These calculated values have been blurred a little, so none is exact

Formula; Space group; System; Functional; Pairing energy (Si_Hf^{1+} + O_i^{0} → (Si_Hf-O_i)^{1+}, energy cost of separating the pair) [eV]
o-HfO2; Pca21; oxygen–silicon defect pair (O_i–Si_Hf); approximate HSE06 hybrid DFT; 0.96